Rough figures, taken from calculations and perturbed at random.

Method: approximate hybrid DFT (HSE06); property: transition level below conduction band (+3/+1); structure: the Ga_Zn–V_O center in wurtzite ZnO (#186); value: 1.14 eV.
Approximate hybrid DFT (HSE06) predicts the transition level below conduction band (-1/-2) for Hf on Al's site next to interstitial H in θ-Al2O3 (C2/m) to be 0.13 eV.
The entry for the Be_In–P_In center in zinc-blende InP (#216) records the approximate hybrid DFT (HSE06) transition level below conduction band (0/-1) as 0.56 eV.
Note on Ti on Si's site next to a vacancy of Si in 4H-SiC (P63mc) (remark: Ti_Si–v_Si(0) can rearrange into a lower defect; Ti_Si–v_Si(-1) can rearrange into a lower defect; Ti_Si–v_Si can rearrange into a lower defect): transition level below conduction band (0/-1) with approximate hybrid DFT (HSE06) is 2.60 eV.
Q: What is the approximate hybrid DFT (HSE06) transition level below conduction band (0/-2) for the La_Zr–Y_Zr center in m-ZrO2? A: about 4.44 eV.
The transition level below conduction band (+1/-1) that approximate hybrid DFT (HSE06) assigns to the In_Ga–H_i center in wurtzite GaN (#186) is about 0.54 eV.
When the Sb_Si–Si_i center in diamond cubic Si (#227) is treated with approximate hybrid DFT (HSE06), the transition level below conduction band (+3/+2) is about 0.8 eV.
The approximate hybrid DFT (HSE06) transition level below conduction band (-3/-5) for the B_Be–V_O center in wurtzite BeO (remark: B_Be–v_O(-3) can rearrange into a lower defect; B_Be–v_O(-5) can rearrange into a lower defect; B_Be–v_O(-5) is lower with its parts further apart; some electrons of B_Be–v_O(-5) may be the host's own; B_Be–v_O(-5) may not be converged; B_Be–v_O can rearrange into a lower defect) is 0.0 eV.
The transition level below conduction band (-1/-4) that approximate hybrid DFT (HSE06) assigns to a V_Si center in HfSiO4 (#141) (remark: v_Si(-4) may not be converged; v_Si can rearrange into a lower defect) is about 4.24 eV.
